# Values estimated by a neural network (not calculations)

## Pd(111) on Ta2B(101) (CuAl2 structure)
ML-r²SCAN+rVV10 results
remark: this method failed a lab check
work of separation: 5.00 J m-2

## MoSi-terminated Mo$_3$Si (001) with a Pb (111) overlayer
ML-r²SCAN+rVV10 results
remark: this method failed a lab check
work of separation: 1.93 J m-2

## RhSi (110) with an Au (001) overlayer
ML-r²SCAN+rVV10 results
remark: this method failed a lab check
work of separation: 2.44 J m-2

## OsB$_2$ (110) with a Mo (110) overlayer
ML-r²SCAN+rVV10 results
remark: this method failed a lab check
work of separation: 5.01 J m-2